Estimates, from a fitted model

compound | ML-estimated C11 [GPa]
YCoSO6 | 190
Ti3Ge | 210
RbBaF3 | 71
Lu2B2Rh6O15 | 340
NaPb3Rb3 | 21
Al2CdFe4Co6 | 260
Rb3NaCr2O8 | 56
KZn6 | 90
Y3Co3Ge2Ni | 170
GaAsSe4 | 37
SeRbCl2 | 17
CoAl2S4 | 120
Nb0.5Ta0.5C0.969 | 674
B0.9Si0.1Mo2 [I4/mcm] | 500
BaMo2I6Cl3 | 28
WB2Co2C | 490
AlAgH2O3 | 140
CsBa6Ru3NO15 | 110
Pb0.96Y0.04 | 54
PtSi2 | 270
Mn2.4Zn0.03Fe0.47Ca0.12Al1.98Si3O12 | 310
Ca0.982Mn0.018O2H2 | 100
Os0.7Co0.3 [P6_3/mmc] | 587
Ti0.36V0.64 | 160